## ScAs on Si(001), with segregated Sb
ML-r2SCAN with HSE06 band edges results
remark: this method failed a lab check
electron barrier: 0.20 eV

## AgYO2 in Pna21, Ag and Y on each other's sites, charge: 0
ML-DFT-r2SCAN results
energy to exchange two nearby atoms: 1.46 eV

## CuZn(110) on CaWO4(001) (scheelite structure)
ML-r2SCAN+rVV10 with HSE06 band edges results
electron barrier: 1.20 eV

## Lu2WO6 (001) (P2/c)/Mg3NF3 (100) (Pm-3m) interface
ML-r2SCAN+rVV10 with HSE06 band edges results
valence offset (film less substrate): -1.35 eV

## TiB glass (atomic ratio Ti:B = 23:77, mass density 1.972 g cm⁻³)
ML-r2SCAN+rVV10 results
remark: a learned potential made the glass
formation energy: -0.25 eV/atom

## PbTiO3/La0.5Y0.5AlO3 on SrTiO3(001)
an ML model of a dielectric-dependent hybrid + SOC results
remark: this method failed a lab check
hole barrier from the first layer into the second: 1.33 eV

## Si21Na11.3B8.1O59.7 glass
ML-DFT-r2SCAN results
remark: a learned potential made the glass
static dielectric constant: 5.00

## AgCr2S4 in Pmmn
ML-DFT-r2SCAN results
estimated band gap: 0.00 eV

## Al2S3 in P-3m1, (11-20) slab
ML-r2SCAN+rVV10 results
ionization energy: 6.47 eV

## Ti9Al3Bi13Mo39 in P3_112
ML-DFT-r2SCAN results
bulk modulus: 150 GPa

## Ti27.9La6.5O65.6 glass
ML-r2SCAN+rVV10 results
remark: a learned potential made the glass
density: 4.52 g/cm³

## junction between NaTaO3 and YSc0.5In0.5O3, pseudomorphic on SrZr0.5Sn0.5O3(001)
an ML model of a dielectric-dependent hybrid + SOC results
remark: this method failed a lab check
electron barrier from the first layer into the second: 2.19 eV

## CaY2In in P4/mmm
ML-DFT-r2SCAN results
estimated band gap: 0.00 eV

## Si–Ba–O–N glass (25 at.% Si, 18.1 at.% Ba, 34.7 at.% O and 22.2 at.% N)
ML-r2SCAN+rVV10 results
remark: a learned potential made the glass
Young's modulus: 70 GPa

## CuTcPdAuF11 in P-1
ML-GW (G₀W₀@r2SCAN) results
estimated band gap: 1.75 eV

## Fr2La3Mg3P6Au5 in I4/mmm
ML-HSE06+D3 results
estimated band gap: 0.00 eV